Calculated results with some random noise added

{"formula": "wurtzite GaN", "case": "S on N's site next to a vacancy of Ga", "xc": "approximate HSE06", "remark": "S_N–v_Ga can rearrange into a lower defect", "energy released by the reaction S_N(+1) + v_Ga(-2) → S_N–v_Ga(-1) [eV]": 2.71}
{"formula": "silicon", "case": "Pt_Si-V_Si complex", "xc": "approximate HSE06", "binding energy (attraction positive) for Pt_Si(-1) + v_Si(-1) → Pt_Si–v_Si(-2) [eV]": 3.68}
{"formula": "w-AlN", "case": "Zn on Al's site next to Zr on Al's site", "xc": "approximate HSE06", "complex binding energy for total charge +1 [eV]": 0.17}
{"formula": "monoclinic HfO2", "case": "O vacancy beside substitutional N on the O sublattice", "xc": "approximate HSE06", "binding energy (positive if they attract) (between neutral defects) [eV]": 2.77}
{"formula": "Hf0.5Zr0.5O2 in hafnia's polar orthorhombic form, with Hf and Zr in alternate (001) planes", "case": "Ta on Hf's site next to a vacancy of Hf", "xc": "approximate HSE06", "remark": "v_Hf can rearrange into a lower defect", "binding energy associated with Ta_Hf(+1) + v_Hf(-4) → Ta_Hf–v_Hf(-3) [eV]": 1.04}
{"formula": "α-Al2O3", "case": "Hf atom occupying an Al site paired with Y on the Al site", "xc": "approximate HSE06", "pair binding energy for a Fermi level at mid-gap [eV]": 0.35}
{"formula": "zinc-blende InP", "case": "Be on In's site next to Cd on In's site", "xc": "approximate HSE06", "complex binding energy, Be_In(-1) + Cd_In(-1) → Be_In–Cd_In(-2) [eV]": -0.61}
{"formula": "α-quartz SiO2", "sg": "P3221", "case": "first-neighbour pair formed by F on the O sublattice and the F interstitial", "xc": "approximate HSE06", "remark": "F_i can rearrange into a lower defect", "binding energy (positive if they attract) (F_O(-1) + F_i(-1) → F_O–F_i(-2)) [eV]": -0.9}
{"formula": "cubic diamond (C)", "case": "As_C-As_C pair", "xc": "approximate HSE06", "remark": "As_C–As_C(-1) has rearranged away from the named sites; the host may rearrange around As_C–As_C(-1); As_C–As_C(-1) may not be converged", "energy gain upon As_C(0) + As_C(0) + e⁻ → As_C–As_C(-1) [eV]": 1.56}
{"formula": "hexagonal La2O3", "sg": "P-3m1", "case": "V_O-V_O pair", "xc": "approximate HSE06", "energy lowering upon pairing, v_O(0) + v_O(+1) → v_O–v_O(+1) [eV]": 0.01}
{"formula": "3C-SiC", "sg": "F-43m", "case": "O atom occupying a C site beside substitutional Al on the Si sublattice", "xc": "approximate HSE06", "binding energy for E_F pinned at mid-gap [eV]": 1.69}
{"formula": "germanium", "case": "extra O atom between lattice sites paired with the Ge vacancy at nearest-neighbour distance", "xc": "approximate HSE06", "binding energy (positive if they attract) (v_Ge(0) + O_i(0) → v_Ge–O_i(0)) [eV]": 1.81}